Estimated by a model fitted to DFT

crystal	theory	remark	work of separation (WoS) [J/m^2]
Cu2CdSnTe4(001)/cubic GaN(100) stack	ML-predicted r2SCAN+rVV10	-	2.25
Ca(110)/Ca4Sb2O(001) stack	ML-predicted r2SCAN+rVV10	this method failed a lab check: work of separation	0.64
YCo5(10-10)/Ba2ZnN2(101) stack	ML-predicted r2SCAN+rVV10	this method failed a lab check: work of separation	0.85
TiTc(100)/TlI(001) stack	ML-predicted r2SCAN+rVV10	this method failed a lab check: work of separation	1.32